These calculated values have been blurred a little, so none is exact

monoclinic HfO2 in P21/c, complex of fluorine at an oxygen site and substitutional titanium on the hafnium sublattice
functional: approximate HSE06
equilibrium binding energy at the conduction band's bottom: 0.85 eV